Rough figures, taken from calculations and perturbed at random.

The approximate r2SCAN+rVV10 with HSE06 band edges n-type Schottky barrier for Cr(110) on top of KCl(110) is about 1.6 eV.
Note on V2AlC on α-Ga2O3(0001) (remark: this method failed its lab check): n-type Schottky barrier with approximate r2SCAN with HSE06 band edges is 0.70 eV.
In the approximate r2SCAN+rVV10 with HSE06 band edges description of 1L PtSe2/NbC(100) (remark: this method failed a lab check: a barrier's change between two contacts, against spectra), the n-type Schottky barrier is about 0.4 eV.
The approximate r2SCAN+rVV10 with HSE06 band edges number for the n-type Schottky barrier of DyH2(111) deposited on AlN(10-10) (remark: this method failed a lab check: a barrier's change between two metals on one substrate; 4f levels left out) is about 1.7 eV.
Approximate r2SCAN with HSE06 band edges predicts the n-type Schottky barrier for a Nb2AlC/AlGaN2(0001) Schottky contact (remark: this method failed its lab check) to be 2.64 eV.
Turning to an Y2In/ZnO(0001) Schottky contact (remark: this method failed its lab check), the approximate r2SCAN with HSE06 band edges n-type Schottky barrier amounts to -0.22 eV.
